Task: estimate the ML-r2SCAN meta-GGA result for melt-quenched amorphous ZrCuTa (atomic ratio Zr:Cu:Ta = 48:30:22) (remark: a learned potential made the glass).
Answer: formation energy E_f 0.09 eV atom⁻¹

Task: estimate the ML-RPBE result for a (001)-oriented Au6Pt4RuBi4 surface (C2).
Answer: vacuum work function 4.40 eV

Task: estimate the ML-r²SCAN+rVV10 with HSE06 band edges result for tetragonal ZrO2(101)/Bi2O2Se(112), lattice match 2.
Answer: valence band discontinuity ΔE_v (positive if higher in ZrO2) -2.61 eV

Task: estimate the ML-r²SCAN with HSE06 band edges result for the F-terminated diamond(100)–IrGa interface (remark: this method failed a lab check).
Answer: n-type SBH 1.56 eV